- amorphous Hf91Y9 oxide: ML-r2SCAN meta-GGA (remark: a learned potential made the glass) εs 19.2
- Ti₀.₄₆Ge₀.₃₃Nb₀.₂₁O₂.₁ glass: ML-r2SCAN meta-GGA (remark: a learned potential made the glass) εs 16.5
- silicon hafnium oxynitride glass (Si₀.₈₇Hf₀.₁₃O₁.₀₂₁N₀.₆₅₃): ML-r2SCAN meta-GGA (remark: a learned potential made the glass) εs 7.04
- Si₀.₆₇Mg₀.₁₉B₀.₁₄O₁.₇₄ glass: ML-r2SCAN meta-GGA (remark: a learned potential made the glass) εs 4.76